formula & symmetry & functional & estimated change in the smallest direct energy gap per unit volumetric strain [eV] \\
\hline
Hg3Nb2(SO4)F10 & Fdd2, orthorhombic & ML-r2SCAN+rVV10 & 0.42 \\
Mg2AgScS4 & P2/m, monoclinic & ML-DFT-r2SCAN & 1.83 \\
AuAlS2 & P3m1, trigonal & ML-DFT-r2SCAN & -0.15 \\
LiAlSiO4 & Pnma & ML-DFT-r2SCAN & -8.05 \\